A fitted model's guesses for materials that may not exist.

Calculations on the (20-1) surface of Y8Co9Si21Ge3 (P21/m) with ML-RPBE yield a RPBE ΔE_ads(*N) of -0.6 eV.